Surrogate-model predictions for known or invented materials (not first-principles results).

[an ML model of a dielectric-dependent hybrid+SOC] β-AlIn0.25Ga0.75O3/β-(In0.25Ga0.75)2O3 interface, coherently strained to (010)-oriented β-Al0.75Ga1.25O3 (remark: this method failed a lab check): conduction band offset Ec(β-In0.5Ga1.5O3) − Ec(β-AlIn0.25Ga0.75O3) = -1.18 eV
[ML-r2SCAN+rVV10] As (No. 166), dilute-limit Al incorporation: impurity solution energy relative to its pure element = 0.10 eV
[ML-r2SCAN+rVV10] non-crystalline Ti0.36Zr0.33Hf0.18La0.13O1.94 (remark: a learned potential made the glass): formation energy = -3.59 eV atom⁻¹
[ML-r²SCAN] RaTiO3 (P4mm), neutral Ra vacancy, Ra-rich: formation energy E_f = 8.86 eV
[ML-r2SCAN+U] Ca3Mo(PO4)6 (No. 1): CBM effective mass = 19.9 m_0
[ML-r²SCAN] GaBe/a-HfO2 gate stack (remark: a learned potential made the glass): rigid work of separation = 2.22 J/m²
[ML-r²SCAN] amorphous SiO2/HfO2 with a mixed-oxide dipole layer (75% Ga, 25% V) (remark: a learned potential made the glass; this method failed a lab check; the HfO2 is largely crystalline): ΔVth = 0.076 V
[ML-r2SCAN+rVV10 with HSE06 band edges] Cs3InS3 (No. 12), Br incorporated on the S sublattice (remark: further charges may be stable): ε(1+/0) − Ev = 2.53 eV
[ML-GW (G₀W₀@r2SCAN)] Ga6Po5Se (No. 36): estimated energy gap = 0.76 eV
[ML-r²SCAN] Zr2Ru (No. 139): plasma frequency ωp = 4.42 eV
[ML-r²SCAN] Cs5PaS5 (No. 5): isotropic average of the lattice thermal conductivity tensor at 300 K without isotopic disorder (phonon Boltzmann equation, r2SCAN meta-GGA) = 0.50 W/(m·K)
[ML-HSE06+SOC] InGaP (31.25% In)/In0.1875Ga0.8125P0.6875Sb0.3125 interface, coherently strained to (001)-oriented Al0.75Ga0.25As (remark: this method failed a lab check): conduction band offset Ec(In0.1875Ga0.8125P0.6875Sb0.3125) − Ec(In0.3125Ga0.6875P) = 0.06 eV
[ML-r2SCAN with HSE06 band edges] TiTl2Cr3B9F42 (No. 2), missing F atom, under the most favorable growth conditions for the defect (remark: further charges may be stable): defect formation enthalpy with the Fermi energy at midgap = 1.21 eV
[ML-r2SCAN+rVV10] non-crystalline magnesium lutetium oxynitride (Mg0.87Lu0.13O0.578N0.325) (remark: a learned potential made the glass): tensile modulus = 119 GPa
[ML-r²SCAN] ZnIn2Se3S (P1) (remark: without LO-TO splitting): highest-frequency Γ mode without LO–TO splitting = 300 cm^-1
[ML-HSE] KIn(TeO3)Br2 (P-1): estimated energy gap = 4.37 eV
[ML-r²SCAN] Ti2Hg2In (No. 139): plasma frequency ωp = 3.46 eV
[ML-r2SCAN+rVV10] film of cubic VH2 (111) on cubic LaTe (100) (remark: this method failed a lab check): work of interfacial separation = 1.19 J/m²
[ML-r2SCAN+D4] WO3 (Pnma), (100) surface: ionization potential = 8.59 eV
[ML-r²SCAN] PtZnAs (No. 216), (1 1 0) face: work function φ = 4.80 eV
[ML-r2SCAN+rVV10] Ni2HfZrS6 (No. 146): hole effective mass mp* = 1.39 m_0
[ML-r²SCAN] crystalline Ti3Hf/a-Al2O3 gate stack (remark: a learned potential made the glass; this method failed a lab check): effective gate work function φm,eff = 3.59 eV
[ML-r²SCAN] BiGa7Si8O28 (P1): hole effective mass mp* = 7.6 m_0
[an ML model of the study of adsorption in HSE06+D4 (starting from r2SCAN's structures)] Mg3Cu4Ge4 (No. 71), (1 2 1) face: HSE06-D4 Ead of Cl = -1.58 eV